Approximate values from a learned model for real and hypothetical materials.

Formula  Symmetry  Case  Theory  Result
Mg3BeZn2In8Hg4  No. 99  -  ML-r2SCAN meta-GGA  ⟨ε_2^inter⟩ (800–2500 nm) 74.4
Ti5Zn8Ga3 intermetallic  No. 47  -  ML-r2SCAN meta-GGA  elastic modulus 185 GPa
cubic Pd3Sn(111)/tetragonal BiOBr(001) junction  -  -  ML-r²SCAN+rVV10  shortest film–substrate distance 2.88 Å
MgIn2GeAs4  No. 121  -  ML-r²SCAN+rVV10  maximum phonon gap 26 cm-1
Ba3Al2O5Te  P4/mmm  -  ML-r²SCAN shifted to the HSE06 gap  refractive index for 589 nm light polarised normal to the c axis 2.24
WMoSeS3  No. 166  -  ML-r²SCAN+rVV10  incompressibility K 40 GPa
YRh2Zn3  Cmcm  -  ML-r2SCAN meta-GGA  total solar absorptance of an opaque surface 39.2 %
mercury cadmium telluride (HgCd3Te4)  No. 38  -  ML-r²SCANh  mass per unit volume 6.19 g/cm^3
zirconium tungsten selenide (Zr2WSe7)  No. 6  -  ML-r²SCAN+rVV10  ρλ 260 ×10⁻¹⁶ Ω m²
SrAu2SiSe3S  No. 1  temperature: 300 K  ML-r²SCAN+rVV10  median heat-carrier speed 1.26 km/s
W6Mo5Ga  Immm  -  ML-r2SCAN meta-GGA  color coordinate L* 80.6
Sr7Te4O19  No. 12  -  ML-r2SCAN meta-GGA  estimated V(∂E_g^dir/∂V) -5.32 eV